# Output of a DFT surrogate for possibly hypothetical materials

With ML-r2SCAN+rVV10, we obtain for monoclinic C$_{17}$H$_{16}$ClNO (No. 4) an energy offset between the first and second valence bands of 0.00 eV.
Calculations on CsCaAsO4 (P21/m) with ML-r2SCAN+rVV10 yield an energy offset between the first and second valence bands of 0.00 eV.